{"compound": "GaSnO₂", "space_group": "R-3m", "system": "neutral vacancy on the oxygen sublattice, oxygen chemical potential at its upper limit", "method": "ML-r²SCAN", "ΔE_f [eV]": 4.07}